Properties predicted by machine learning for known or invented materials.

monoclinic O33Ta13 (P2/m, #10) was studied in ML-r2SCAN, where its DOS(E_F) equals 0.112 per eV per atom.